Estimates from a network trained on simulations for known or invented materials (not calculations)

- interface of β-Al0.25In0.5Ga1.25O3 with β-Al1.25Ga0.75O3, strained to β-In0.25Ga1.75O3 (010): an ML model of a dielectric-dependent hybrid + spin-orbit coupling (remark: this method failed a lab check) electron barrier from the first layer into the second 1.43 eV
- ZnAl2SiN4 (Pmn2_1, orthorhombic), temperature: 300: ML-r2SCAN+rVV10 mean lattice thermal conductivity with one isotope of each element at 300 K by the Boltzmann equation in r2SCAN 77 W/(m K)
- ScGaTeO6 (P-31c): ML-r2SCAN mean lattice thermal conductivity with one isotope of each element at 300 K by the Boltzmann equation in r2SCAN 11.0 W/(m K)
- CaAl7Te4P5 (I213), (110) surface: ML-r2SCAN surface energy 0.60 J/m²
- Ta3Al7In7Pd14W (I4/mmm, tetragonal): ML-r2SCAN plasma frequency 3.79 eV
- 36.1La2O3–44.9SiO2–19MgO glass (mol%): ML-r2SCAN (remark: a learned potential made the glass) formation energy -3.39 eV/atom
- C13H9ClF3Cr (P2_1/m, monoclinic): ML-r2SCAN+rVV10 hole mass 17.4 m_e
- Mo3O4F4 (P3m1, trigonal): ML-r2SCAN+rVV10 and HSE06 static permittivity 8.2
- Lu3ScCu2W2O13 (P1): ML-r2SCAN (remark: without LO-TO splitting) top optical phonon 846 cm⁻¹
- Li2Mg3In2Te4Se3 (P-1), Se on Li's site, in the growth that favours it most: ML-r2SCAN with HSE06 band edges (remark: further charges may be stable) formation energy with Fermi level in mid gap 1.76 eV
- Fe49Al40B11 glass: ML-r2SCAN (remark: a learned potential made the glass; the modulus is about 15% above a fully relaxed glass's) Young's modulus 142 GPa
- BiZnO2F (Imma): ML-HSE06 estimated band gap 3.62 eV
- Nb3Sb on amorphous HfSiO4: ML-r2SCAN (remark: a learned potential made the glass) unrelaxed work of separation 0.65 J/m²
- Fe48B35Si17 glass: ML-r2SCAN (remark: a learned potential made the glass) density 6.24 g/cm³
- P42/mnm RuO2(110) on R-3m NaHoS2(10-14): ML-r2SCAN+rVV10 with HSE06 band edges (remark: this method failed a lab check; 4f levels left out) electron barrier 2.27 eV
- Sb2MoAl3 (02-21) surface (R-3m, rhombohedral): an ML model of the study of adsorption in HSE06+D4 (starting from r2SCAN's structures) adsorption energy of H by HSE06+D4 -0.60 eV
- SrNInGe2 (I4mm, tetragonal): ML-r2SCAN bulk modulus 66 GPa
- P6/mmm HfB2(0001) on Pa-3 MgSe2(100): ML-r2SCAN+rVV10 with HSE06 band edges (remark: this method failed a lab check) electron barrier 1.45 eV
- Na2HgTe2 (I-42d, tetragonal), 300 K: ML-r2SCAN isotopically pure lattice thermal conductivity 0.38 W/(m K)
- Cr3Ta/a-Al2O3: ML-r2SCAN (remark: a learned potential made the glass) unrelaxed work of separation 2.71 J/m²
- a-TiO1.45N0.36/1L MoTe2 insulator-semiconductor interface: ML-r2SCAN with hybrid band edges (remark: a learned potential made the glass; this method failed a lab check) electron barrier -0.15 eV
- lanthanum oxide (La2O3) (R-3, rhombohedral): ML-PBE0 estimated band gap 5.79 eV
- interface of Hg0.4375Cd0.5625S with In0.1875Al0.8125As0.1875Sb0.8125, strained to InP (110): ML-HSE06 + spin-orbit coupling (remark: this method failed a lab check) hole barrier from the first layer into the second -1.47 eV
- Nb3V4PO20 (P1, triclinic): ML-HSE06 estimated band gap 3.26 eV
- InTi/a-ZrO2: ML-r2SCAN (remark: a learned potential made the glass; this method failed a lab check) effective work function 3.83 eV
- C6H16Fe2F4N2O6P2 (P2_1/c, monoclinic): ML-r2SCAN+rVV10 mean electron mass 27.0 electron masses
- film of Sn(100) on Ta-terminated TaB2(0001): ML-r2SCAN+rVV10 (remark: this method failed a lab check) work of separation 3.39 J/m²
- Hf3Cd (001) surface (P4/nmm, tetragonal): ML-r2SCAN work function 3.84 eV
- amorphous Ni76Sr24 oxide: ML-r2SCAN with HSE06's shift (remark: a learned potential made the glass; this method failed a lab check) estimated Tauc gap 3.72 eV
- Si0.53Ta0.47O1.855N0.253 glass: ML-r2SCAN (remark: a learned potential made the glass) estimated gap with tail states 2.99 eV
- interface of LaGa0.5Lu0.5O3 with Ba0.5Pb0.5TiO3, strained to CaSnO3 (001): an ML model of a dielectric-dependent hybrid + spin-orbit coupling (remark: this method failed a lab check) electron barrier from the first layer into the second -3.45 eV
- Ag(001) on Ga2O3(100) (β-gallia structure): ML-r2SCAN+rVV10 with HSE06 band edges electron barrier 0.35 eV